These calculated values have been blurred a little, so none is exact

approximate r2SCAN run on La2O3 in P-3m1, +1 state of Br_i, hexagonal finished: migration energy (within the (0 0 1) plane) = 2.38 eV
approximate r2SCAN run on zinc-blende GaP, interstitial Mg atom in the +2 charge state finished: diffusion barrier (in all three dimensions) = 1.81 eV
approximate r2SCAN run on HfO2, interstitial H carrying total charge +1, monoclinic finished: kinetic barrier to long-range diffusion (within the (1 0 0) plane) = 0.62 eV
approximate r2SCAN run on Ti in P63/mmc, Al on the Ti site paired with a Ti vacancy, hcp finished: migration barrier (within the (0 0 1) plane) = 1.06 eV
approximate HSE06 run on C in Fd-3m, vanadium migration by the interstitial mechanism, diamond-cubic, charge 0, unpaired electrons: 1 finished: barrier to long-range migration in three dimensions = 1.79 eV
approximate r2SCAN run on YF3, diffusing B interstitials [+3], orthorhombic finished: migration enthalpy (along [0 1 0]) = 1.44 eV
approximate r2SCAN run on InGaZnO4, Ag(i)(+2), ordered crystalline, unpaired electrons: 1 (remark: In r2SCAN a form with the displaced host atom further from the guest, or the host further rearranged, lies up to 0.2 eV below the lowest compact form) finished: rate-limiting migration barrier (along [0 1 0]) = 1.34 eV